Machine-learning estimates for known or invented materials (not calculations).

ML-r2SCAN+rVV10 with HSE06 band edges predicts that W(110) on Li2CO3(001) (zabuyelite structure) has a Φ_Bn of 3.71 eV.
ML-r2SCAN gives AgPH2Se4 in P1 an effective mass of electrons of 1.08 m0.
ML-r2SCAN+rVV10 predicts that Pd(001) deposited on Al2SiO5(001) (remark: this method failed a lab check) has a reversible work per unit area to separate the interface into two free surfaces of 1.04 J m-2.
ML-r2SCAN+rVV10 with HSE06 band edges predicts that GaF3(11-20) (R-3c) on MgTiO3(10-14) (R-3), fit 2 has a valence band offset (GaF3 relative to MgTiO3) of -2.54 eV.
ML-r2SCAN predicts that CdSe(000-1) contacted by Hf2Cu has an interfacial energy of -0.36 J m-2.
ML-r2SCAN gives Sc4TiN5 in I4/m a bulk elastic modulus of 230 GPa.
ML-r2SCAN gives largely disordered BeTi/ZrO2 (remark: a learned potential made the glass) an unrelaxed W_ad of 4.56 J m-2.
ML-r2SCAN+rVV10 gives 2L-PdPS (remark: this method failed a lab check) an energy per unit area required to separate the layers of 0.440 J m-2.
ML-r2SCAN on a learned potential's paths gives H vacancy hopping in NiCeGeH in Pnma (path: the easiest) a migration energy of 0.77 eV.
ML-HSE06 with spin–orbit coupling predicts that GaAs0.8125P0.1875/In0.0625Al0.375Ga0.5625As on GaAs(001) (remark: this method failed a lab check) has a valence band offset (GaAs0.8125P0.1875 relative to In0.0625Al0.375Ga0.5625As) of 0.13 eV.
ML-HSE06 predicts that CrY3O7 in P2_12_12_1 has an estimated band gap of 1.98 eV.
ML-r2SCAN+rVV10 with HSE06 band edges predicts that a TaRu(101) (P4/mmm)/C(110) (Fd-3m) Schottky contact (remark: this method failed a lab check) has a Φ_Bn of 4.41 eV.
ML-r2SCAN predicts that Cu4FeSbO5 in P-43m has an estimated band gap of 0.00 eV.
ML-r2SCAN+rVV10 gives Ce(001) deposited on LiYF4(101) (remark: this method failed a lab check) a reversible work per unit area to separate the interface into two free surfaces of 0.70 J m-2.
ML-r2SCAN+rVV10 gives ZrCrCuS4 in Imma an effective mass of electrons of 0.42 m0.
ML-r2SCAN+rVV10 gives Mo(110) deposited on Mo2N(100) (remark: this method failed a lab check) a reversible work per unit area to separate the interface into two free surfaces of 4.49 J m-2.